Task: estimate the ML-r2SCAN result for CuHoS<sub>2</sub> (Pnma).
Answer: specific heat capacity at constant volume c<sub>V</sub> (T = 298 K) 0.317 kJ/(kg K)

Q: What does ML-r2SCAN+rVV10 give for the Fm-3m Au(111)/Pbam Y<sub>4</sub>C<sub>5</sub>(110) interface?
A: The minimum interfacial distance is 2.27 Å.

Task: estimate the ML-r2SCAN result for NaLa2RuO6 (Fmm2).
Answer: elastic stiffness C66 55.8 GPa

Q: What does ML-r2SCAN+rVV10 give for Ba2CdBr6 (P21/c)?
A: The cell volume per atom is 32.8 Å3/atom.

Task: estimate the ML-r2SCAN result for ordered TeGa<sub>0.5</sub>Al<sub>2.5</sub> (Pbam).
Answer: ε<sub>2</sub>^inter(5 eV) 4.24

Task: estimate the ML-r2SCAN result for Ga<sub>14</sub>Ni<sub>7</sub>Sb<sub>6</sub>Se<sub>3</sub> (Cm).
Answer: Re ε<sub>r</sub> at 633 nm wavelength 7.5

Q: What does ML-r2SCAN shifted to the HSE06 gap give for CdFSbSe<sub>2</sub> (Pnma)?
A: The predicted energy difference ΔE (absorption onset minus band gap) is 0.239 eV.

Task: estimate the ML-r2SCAN result for Co<sub>3</sub>GeIn<sub>2</sub> (P-3m1).
Answer: elastic stiffness C11 236 GPa

Q: What does ML-r2SCAN+rVV10 give for Ba2AuP (R3m)?
A: The in-plane electron effective mass m*<sub>ab</sub> is 0.43 m₀.

Q: What does ML-r2SCAN give for Au<sub>9</sub>Ca<sub>12</sub>NbTi<sub>2</sub> (R3m)?
A: The reflectivity (550 nm) is 59.7 %.

Q: What does ML-r2SCAN give for AlO<sub>5</sub>PSr (P2<sub>1</sub>/c)?
A: The average acoustic velocity is 3.71 km s⁻¹.

Task: estimate the ML-r2SCAN result for CaGaLa<sub>5</sub>Zn<sub>6</sub> (P3m1).
Answer: total density of states (TDOS) at E<sub>F</sub> 0.62 per eV per atom